Estimates from a network trained on simulations:

We ran ML-r2SCAN with HSE06 band edges on Cu2Sb on SiGe(110) (remark: this method failed a lab check) and found that its Schottky barrier height for electrons is 0.7 eV. When the (10-11) surface of WSn2 (R-3m) is calculated with ML-r2SCAN, the γ_surf is 0.9 J/m^2.